# Output of a DFT surrogate for possibly hypothetical materials

Calculations on amorphous copper-hafnium-yttrium (60 at.% Cu, 24 at.% Hf and 16 at.% Y) with ML-r2SCAN meta-GGA (remark: a learned potential made the glass) yield a formation energy of -0.09 eV/atom.

Calculations on amorphous Si31.8P1.3O66.9 with ML-r2SCAN+rVV10 (remark: a learned potential made the glass) yield a formation energy of -2.94 eV/atom.

Calculations on amorphous ITZO (Sn:In:Zn = 76:12:12) with ML-r2SCAN+rVV10 (remark: a learned potential made the glass) yield a formation energy of -1.73 eV/atom.

With ML-r2SCAN meta-GGA, we obtain for amorphous iron-niobium-phosphorus (59 at.% Fe, 25 at.% Nb and 16 at.% P) (remark: a learned potential made the glass) a formation energy of -0.14 eV/atom.

Calculations on amorphous W14.4Zn10.2Hf7.3O68.1 with ML-r2SCAN+rVV10 (remark: a learned potential made the glass) yield a formation energy of -2.44 eV/atom.

Calculations on amorphous tungsten-phosphorus (59 at.% W and 41 at.% P) with ML-r2SCAN meta-GGA (remark: a learned potential made the glass) yield a formation energy of 0.00 eV/atom.

With ML-r2SCAN+rVV10, we obtain for amorphous Hf55Al38Zr7 oxide (remark: a learned potential made the glass) a formation energy of -3.55 eV/atom.

With ML-r2SCAN+rVV10, we obtain for amorphous Nb27P20Se30Te23 (remark: a learned potential made the glass) a formation energy of -0.43 eV/atom.

Calculations on amorphous nickel-zirconium-silicon (65 at.% Ni, 20 at.% Zr and 15 at.% Si) with ML-r2SCAN meta-GGA (remark: a learned potential made the glass) yield a formation energy of -0.44 eV/atom.

With ML-r2SCAN+rVV10, we obtain for amorphous germanium-silicon-antimony-tellurium (55 at.% Ge, 23 at.% Si, 3 at.% Sb and 19 at.% Te) (remark: a learned potential made the glass) a formation energy of 0.15 eV/atom.

Calculations on amorphous Nb11.5Na11.1Si8.9Zr5.5O63 with ML-r2SCAN+rVV10 (remark: a learned potential made the glass) yield a formation energy of -2.91 eV/atom.

Calculations on amorphous Sb94Sr6 oxide with ML-r2SCAN+rVV10 (remark: a learned potential made the glass) yield a formation energy of -1.52 eV/atom.

With ML-r2SCAN+rVV10, we obtain for amorphous Si65Nb21Ni8Zn6 oxide (remark: a learned potential made the glass) a formation energy of -2.81 eV/atom.

Calculations on amorphous Ti39Hf36Au25 oxide with ML-r2SCAN+rVV10 (remark: a learned potential made the glass) yield a formation energy of -3.05 eV/atom.

With ML-r2SCAN+rVV10, we obtain for amorphous arsenic-antimony-tellurium (48 at.% As, 31 at.% Sb and 21 at.% Te) (remark: a learned potential made the glass) a formation energy of 0.10 eV/atom.

Calculations on amorphous cobalt-germanium-tellurium (48 at.% Co, 15 at.% Ge and 37 at.% Te) with ML-r2SCAN+rVV10 (remark: a learned potential made the glass) yield a formation energy of 0.05 eV/atom.

Calculations on amorphous Si21.3P6.5Zr4.5O67.7 with ML-r2SCAN+rVV10 (remark: a learned potential made the glass) yield a formation energy of -2.91 eV/atom.

With ML-r2SCAN+rVV10, we obtain for amorphous Zr22.9La15.3O48.2N13.6 (remark: a learned potential made the glass) a formation energy of -3.23 eV/atom.

Calculations on amorphous Si35.4Hf3.1O30.8N30.8 with ML-r2SCAN+rVV10 (remark: a learned potential made the glass) yield a formation energy of -1.97 eV/atom.

Calculations on amorphous Hf25.3Zr4.7Y4.7Si4.3O32.4N28.7 with ML-r2SCAN+rVV10 (remark: a learned potential made the glass) yield a formation energy of -2.69 eV/atom.

Calculations on amorphous Al21.6Bi18.4O60 with ML-r2SCAN+rVV10 (remark: a learned potential made the glass) yield a formation energy of -2.34 eV/atom.

Calculations on amorphous P26Ge29Se39Te6 with ML-r2SCAN+rVV10 (remark: a learned potential made the glass) yield a formation energy of -0.03 eV/atom.

Calculations on amorphous Hf22.1Sc10Al3.6O64.4 with ML-r2SCAN+rVV10 (remark: a learned potential made the glass) yield a formation energy of -3.71 eV/atom.

With ML-r2SCAN+rVV10, we obtain for amorphous Si17.5Sn9.5Mg9.5O63.5 (remark: a learned potential made the glass) a formation energy of -2.59 eV/atom.